ML estimates for materials that may not exist (not simulated directly).

Within ML-r2SCAN+rVV10, a (100)-oriented surface of protactinium carbide (PaC) in I4_1md, No. 109 is found to have a work function of 2.53 eV.
Within ML-r²SCAN, a (011)-oriented surface of ZnTa5 in P2_1/m, No. 11 is found to have a work function of 4.08 eV.
A (0001)-oriented surface of Ag3Rb4O2 in P321, No. 150 was studied in ML-r²SCAN, where its work function equals 2.10 eV.
Within ML-r²SCAN, a (112)-oriented surface of Ni5SbS2 in Pc, No. 7 is found to have a work function of 4.83 eV.
Within ML-r²SCAN, a (110)-oriented surface of Sc2Y5 in C2/c, No. 15 is found to have a work function of 3.06 eV.
Within ML-r²SCAN, a (101)-oriented surface of Ru3NbTi2 in P4/mmm, No. 123 is found to have a work function of 3.86 eV.
Within ML-r²SCAN, a (001)-oriented surface of Al2Ag4Ca in I4/mmm, No. 139 is found to have a work function of 3.98 eV.
A (100)-oriented surface of Ni4CaAs2 in P4_2/mnm, No. 136 was studied in ML-r²SCAN, where its work function equals 2.85 eV.
A (112)-oriented surface of Sn2TiO2 in I4/mmm, No. 139 was studied in ML-r²SCAN, where its work function equals 4.06 eV.
A (131)-oriented surface of Rb5La6S in C2/m, No. 12 was studied in ML-r2SCAN+rVV10, where its work function equals 2.40 eV.
Within ML-r²SCAN, a (110)-oriented surface of HgRhCoMn in F-43m, No. 216 is found to have a work function of 4.45 eV.
Within ML-r²SCAN, a (11-3)-oriented surface of Ca2Hf3Sr in C2/m, No. 12 is found to have a work function of 2.97 eV.
A (001)-oriented surface of Al3Ge2 in Pmma, No. 51 was studied in ML-r²SCAN, where its work function equals 4.48 eV.
A (112)-oriented surface of Ag5Ge in Cmmm, No. 65 was studied in ML-r2SCAN+rVV10, where its work function equals 4.60 eV.
The (011) surface of Y5Mg8Cu5 in Pmma was studied in ML-r²SCAN, where its work function equals 3.28 eV.
Within ML-r²SCAN, the (101) surface of La2Hf2N3 in C2/m is found to have a work function of 2.62 eV.